Output of a DFT surrogate for real and hypothetical materials (not simulated directly)

Calculations on Sr10Cu5Te3Se2O30 [P2_1/c, monoclinic] (at a temperature of 300 K) with ML-DFT-r2SCAN yield a lattice thermal conductivity of 1.4 W/(m·K).